# Estimates from a network trained on simulations for real and hypothetical materials (not calculations)

| Compound | Functional | Remark | Formation energy relative to the pure elements [eV per atom] |
|---|---|---|---|
| amorphous Sn42In33Al25 oxide | ML-r²SCAN+rVV10 | a learned potential made the glass | -2.1 |
| melt-quenched amorphous TaTeSe (atomic ratio Ta:Te:Se = 27:44:29) | ML-r²SCAN+rVV10 | a learned potential made the glass | -0.4 |